Cl2 H8 N4 Np1 O3 (C2/c) was studied in ML-r²SCAN+rVV10 shifted to the HSE06 gap, where its refractive index for 589 nm light polarised parallel to the c-axis equals 1.8. Within ML-r²SCAN shifted to the HSE06 gap + SOC, Br8 Rb3 Tl5 (R-3m) is found to have a refractive index for 589 nm light polarised parallel to the c-axis of 2.0. Within ML-r²SCAN+rVV10 shifted to the HSE06 gap, As3 K2 (Fmmm) is found to have a refractive index for 589 nm light polarised parallel to the c-axis of 2.3. RbNiI3 (C2/m) was studied in ML-r²SCAN+U+rVV10 shifted to the HSE06 gap, where its refractive index for 589 nm light polarised parallel to the c-axis equals 2.2. Bi1 O4 Se3 Y3 (Amm2) was studied in ML-r²SCAN shifted to the HSE06 gap, where its refractive index for 589 nm light polarised parallel to the c-axis equals 2.6. Within ML-r²SCAN shifted to the HSE06 gap, Pb4Pr3BiO14 (R-3m) is found to have a refractive index for 589 nm light polarised parallel to the c-axis of 2.4. Na3LaH2O2 (Cmmm) was studied in ML-r²SCAN shifted to the HSE06 gap, where its refractive index for 589 nm light polarised parallel to the c-axis equals 1.8. Cl8 H2 K1 Nb1 (P-1) was studied in ML-r²SCAN+rVV10 shifted to the HSE06 gap, where its refractive index for 589 nm light polarised parallel to the c-axis equals 2.0. Cl6 Li1 Mo1 Na1 (Cc) was studied in ML-r²SCAN+U shifted to the HSE06 gap, where its refractive index for 589 nm light polarised parallel to the c-axis equals 2.0. Within ML-r²SCAN+U shifted to the HSE06 gap, As1 Cr1 Cu1 O6 (P42nm) is found to have a refractive index for 589 nm light polarised parallel to the c-axis of 3.3. Am1 F6 Fr1 (R-3) was studied in ML-r²SCAN shifted to the HSE06 gap, where its refractive index for 589 nm light polarised parallel to the c-axis equals 1.6. Within ML-r²SCAN shifted to the HSE06 gap, F1 K5 O16 Pr4 Sn4 (I-4) is found to have a refractive index for 589 nm light polarised parallel to the c-axis of 1.9.